These calculated values have been blurred a little, so none is exact.

The predicted conduction-band offset (PdS2 minus MoSTe) for 1L-PdS2/1L-MoSTe, using approximate r2SCAN+rVV10 with HSE06 band edges, is about -0.7 eV.
If approximate r2SCAN is used for a pair made of molybdenum at the tungsten position and a missing tungsten atom (MoW–VW) in 2H-WSe2 (P63/mmc, #194), the resulting (2−/3−) CTL above the VBM is 1.22 eV.
The approximate PBE0 number for the E_bind (C_Si′′ + v_Si′′′′ → (C_Si-v_Si)′′′′′′, energy cost of separating the pair) of a pair made of carbon at the silicon position and a missing silicon atom (CSi–VSi) in beta-Si3N4 (remark: some electrons of C_Si–v_Si(-6) may be the host's own; C_Si–v_Si(-6) may not be converged; C_Si–v_Si can rearrange into a lower defect; v_Si(-4) may not be converged; v_Si can rearrange into a lower defect) is -1.36 eV.
Approximate r2SCAN predicts the solute-vacancy binding energy (positive = attractive) for Nb migration by the vacancy mechanism in Ti (P63/mmc, hcp, on Ti's site, paired with a vacancy of Ti) to be about 0.09 eV.
For aluminum-vacancy-assisted migration of aluminum-site silver in cubic Al (Fm-3m, #225, fcc), the approximate r2SCAN E_form(vacancy) is about 0.7 eV.
The value we adopt for the approximate HSE06 + spin-orbit coupling valence-band offset (AlSb minus In0.1875Al0.8125Sb) of the AlSb/InxAl1−xSb (x = 0.1875) interface, (110) orientation, at the in-plane lattice constant of InAs is about -0.2 eV.
Next is a pair made of silicon at the gallium position and titanium at the gallium position (SiGa–TiGa) in monoclinic Ga2O3, where approximate HSE06 puts the (2+/+) CTL below the CBM at 1.19 eV.
